compound; theory; ρ [g cm⁻³]
Al-Si-Ti-O glass (cation ratio Al:Si:Ti = 42:32:26); an ML model of a learned potential; 2.87
Sc₂₂.₂Si₁₈.₁O₄₀N₁₉.₇ glass; an ML model of a learned potential; 3.35
La-doped SiO₂ glass (14 cation % La); an ML model of a learned potential; 2.75
amorphous Si78La22 oxynitride with 19% N; an ML model of a learned potential; 3.43